Surrogate-model predictions for real and hypothetical materials (not simulated directly):

Task: estimate the ML-DFT-r2SCAN result for crystalline Hf3AlN4 on Al2O3 (remark: a learned potential made the glass; this method failed a lab check).
Answer: effective work function 4.51 eV

Task: estimate the ML model of the study of a defect (r²SCAN, against HSE06's band edges) result for O_i in ZnS in No. 216 (remark: further charges may be stable).
Answer: defect's formation energy in mid-gap, under the growth that favours it 2.02 eV